# Neural-network predictions for known or invented materials

At the ML-r²SCAN+rVV10 level, a film of YSi<sub>2</sub>(103) [I4<sub>1</sub>/amd] on La<sub>2</sub>O<sub>2</sub>S(0001) [P-3m1] (remark: this method failed a lab check) shows a work of separation of 0.93 J/m².
According to ML-r²SCAN+rVV10, BaO-terminated BaSnO<sub>3</sub>(001) with an In(101) overlayer (remark: this method failed a lab check) has a work of separation of 0.65 J/m².